ML-r²SCAN+rVV10 predicts that YMg3As3 (R-3) has a universal anisotropy index of 0.154.

ML-r2SCAN predicts that IrZnY (Pmn2_1, orthorhombic) has a universal anisotropy index of 0.51.

ML-r2SCAN predicts that Y3UO7 (Cmcm) has a universal anisotropy index of 0.265.

ML-r2SCAN predicts that Y4P3Se (P6_3/mmc, hexagonal) has a universal anisotropy index of 0.142.

ML-r2SCAN predicts that Sc3Pd2In4 (P-6) has a universal anisotropy index of 0.55.

ML-r2SCAN gives Ti5Nb3 (Pmm2, orthorhombic) a universal anisotropy index of 0.78.

ML-r2SCAN predicts that Ta3InC (Pm-3m, cubic) has a universal anisotropy index of 0.70.

ML-r2SCAN gives Cu3Pt2Ge2 (C2/m) a universal anisotropy index of 2.44.

ML-r²SCAN+rVV10 gives LaV2AgSnTe9 (P2_1/m, monoclinic) a universal anisotropy index of 1.13.

ML-r2SCAN gives Ge2Os5B2 (R-3m, rhombohedral) a universal anisotropy index of 0.45.

ML-r2SCAN predicts that LaZrAu2Ga2 (P-3m1) has a universal anisotropy index of 0.45.

ML-r2SCAN gives YRh2PdC (P4/mmm, tetragonal) a universal anisotropy index of 0.65.

ML-r2SCAN predicts that YS2PdB (P4/mmm, tetragonal) has a universal anisotropy index of 5.0.

ML-r2SCAN gives Co32Ni15Ag (Cm) a universal anisotropy index of 1.16.

ML-r²SCAN+rVV10 gives Sc2Sb3TeS (Pbcm) a universal anisotropy index of 0.45.

ML-r2SCAN gives Sr2Rh5Ga2 (R-3m, rhombohedral) a universal anisotropy index of 0.244.